Surrogate-model predictions

[ML-HSE06] ZnTe in F-43m, Co interstitial with an extra Li atom between lattice sites as its nearest neighbour: binding energy (positive if they attract) (Fermi level at mid-gap) = -0.21 eV
[ML-estimated HSE06] germanium, Sn_Ge-Fe_i pair (remark: shallow levels aren't counted): transition level below conduction band (+1/0) = 0.24 eV
[estimated HSE06] alpha-quartz SiO2, S substituting for O adjacent to Fe substituting for Si: binding energy (positive if they attract) (Fe_Si(-1) + S_O(0) → Fe_Si–S_O(-1)) = 0.51 eV
[surrogate HSE06] silicon, complex of an extra, interstitial hydrogen atom and a nickel interstitial: neutral-state association energy = 0.45 eV
[ML-predicted HSE06] β-Ga2O3 in C2/m, germanium replacing a gallium atom paired with a Te_O substitution: binding energy with the Fermi level at mid-gap = 0.01 eV
[ML-estimated HSE06] diamond, Ge_C-V_C complex: binding energy evaluated at the conduction band's bottom = 8.46 eV
[ML-predicted HSE06] zinc-blende AlAs, W-on-Al substitution and an interstitial O atom on neighbouring sites: defect-pair binding energy for W_Al(-1) + O_i(0) → W_Al–O_i(-1) = 0.33 eV
[ML-HSE06] θ-Al2O3 in C2/m, La on Al's site next to S on O's site (remark: shallow levels aren't counted): E(+2/0) − E_VBM = 1.72 eV
[ML-predicted HSE06] bixbyite In2O3, nearest-neighbor pair of P on the O site and Ba in place of one In atom: stabilization energy of the pair in Ba_In(-1) + P_O(+1) → Ba_In–P_O(0) = 0.79 eV
[ML-estimated HSE06] bulk hexagonal BN, substitutional Sc on the B sublattice beside a Mg_B substitution: E_B (neutral) = 0.91 eV
[surrogate HSE06] C-type Y2O3, complex of W on the Y site and an O vacancy: binding energy (positive if they attract) (W_Y(-2) + v_O(-1) → W_Y–v_O(-3)) = 1.62 eV
[ML-predicted HSE06] monoclinic HfO2 in P21/c, interstitial Ni atom immediately neighbouring one Co atom in an interstitial position (remark: shallow levels aren't counted): ε(-1/-2) referenced to the valence band edge = 5.5 eV
[surrogate r2SCAN] SiC in P63mc, Cu interstitial [+2], 4H: migration barrier = 1.72 eV
[ML-estimated HSE06] bulk 2H-WS2, nearest-neighbor pair of molybdenum at a tungsten site and gallium replacing a tungsten atom: binding energy (positive if they attract) (between neutral defects) = -0.07 eV
[surrogate HSE06] HfSiO4 in I41/amd, Se on O's site next to Ta on Si's site: binding energy of the neutral pair = 0.67 eV
[ML-estimated HSE06] wurtzite GaN, interstitial Na beside a Cd_Ga substitution: pair binding energy for a Fermi level at mid-gap = 0.63 eV
[surrogate HSE06] α-quartz GeO2, extra Cu atom between lattice sites next to the Ta_Ge substitutional defect: binding energy (positive if they attract) (Ta_Ge(+1) + Cu_i(+1) → Ta_Ge–Cu_i(+2)) = -0.52 eV
[estimated HSE06] HfZrO4 in Pc, one Fe atom in place of a host Zr atom and a single Y atom replacing Zr on neighbouring sites, an ordered alloy: binding energy (positive if they attract) (Fe_Zr(-1) + Y_Zr(-1) → Fe_Zr–Y_Zr(-2)) = -0.09 eV
[ML-HSE06] w-AlN, substitutional iodine on the nitrogen sublattice next to manganese on the aluminum site (remark: shallow levels aren't counted): thermodynamic charge transition level (+3/+2) from the valence band = 0.11 eV
[ML-predicted HSE06] SiGe, ordered as zinc blende (the real alloy is random), nearest-neighbour configuration of Lu occupying one Ge site and interstitial N: fixed-charge binding energy for Lu_Ge(0) + N_i(+1) → Lu_Ge–N_i(+1) = 1.02 eV
[ML-predicted HSE06] monoclinic ZrO2 in P21/c, Si on O's site next to Ta on Zr's site: complex binding energy, Si_O(+6) + Ta_Zr(+1) → Si_O–Ta_Zr(+7) = -0.79 eV
[ML-HSE06] rhombohedral LaAlO3, first-neighbour pair formed by Sc on the Al sublattice and Ca at a site normally held by La: complex binding energy with E_F at the valence band's top = 0.33 eV
[ML-HSE06] rutile SnO2, nearest-neighbour configuration of Mg at a site normally held by Sn and Zr on the Sn sublattice (remark: shallow levels aren't counted): 0/-1 level below the conduction band minimum = 1.82 eV
[ML-predicted HSE06] zinc-blende ZnS in F-43m, vacancy on the Zn sublattice paired with Mg substituting for Zn at nearest-neighbour distance: binding energy (positive if they attract) (Fermi level at the valence band's top) = 0.19 eV